Machine-learning estimates, not calculations

ML-r2SCAN gives interstitial Bi diffusion in SiC in P63mc (4H, charge +1) a diffusion barrier of 2.66 eV.
ML-predicted r2SCAN gives Mg interstitial, q = 0 in Ge in Fd-3m (diamond-cubic) an energy barrier for diffusion (excluding formation) of 1.17 eV.
surrogate HSE06 gives B in interstitial configuration carrying total charge +3 in Si3N4 in P63/m (β-phase) a migration barrier of 0.66 eV.
estimated r2SCAN predicts that Ge interstitial carrying total charge -2 in GaSb in F-43m (zinc-blende) has a diffusion barrier of 0.88 eV.
ML-predicted r2SCAN gives Cu(i), q = +2 in GaP in F-43m (zinc-blende) a migration barrier of 0.58 eV.
ML-estimated r2SCAN predicts that Br_i, q = +1 in garnet Y3Al5O12 has a migration barrier of 0.72 eV.
ML-predicted r2SCAN gives Au migration by the vacancy mechanism in TiSi2 in Fddd (C54, on Si's site, paired with a vacancy of Si) a migration energy of 1.25 eV.
surrogate r2SCAN predicts that interstitial tungsten diffusion in Al2O3 in C2/m (θ-phase, charge +1) has a migration enthalpy of 0.87 eV.
estimated r2SCAN predicts that interstitially diffusing Sn in the +2 charge state in orthorhombic Si2N2O has a migration enthalpy of 0.96 eV.
ML-estimated r2SCAN predicts that interstitial Au atoms [+1] in ZrO2 (monoclinic) has a kinetic barrier to long-range diffusion of 2.29 eV.
ML-predicted r2SCAN gives silicon migration by the interstitial mechanism in ZnS in F-43m (zinc-blende, charge 0) a migration barrier of 0.78 eV.
ML-estimated HSE06 predicts that diffusing W interstitials in the 0 charge state in GaN in P63mc (wurtzite) has an energy barrier for diffusion (excluding formation) of 1.82 eV.
estimated r2SCAN predicts that vacancy-mediated Ni_N (V_N partner) in TiN (rock-salt) has a migration barrier of 3.37 eV.
surrogate r2SCAN gives interstitially diffusing Si [+2] in SnO in P4/nmm (tetragonal) a hopping barrier for long-range diffusion of 1.05 eV.
ML-estimated r2SCAN gives Mo(Al) diffusing via V(Al), q = -3 in AlN (wurtzite) a migration barrier of 2.88 eV.
estimated r2SCAN predicts that interstitially diffusing Ni with charge 0 in wurtzite ZnO has an activation energy for migration of 0.77 eV.